Calculated results with some random noise added

[approximate DFT (r2SCAN)] wurtzite GaN, interstitial Cl (Cl(i)) diffusion, +1 charge state: migration energy (Em) for three-dimensional transport = 0.77 eV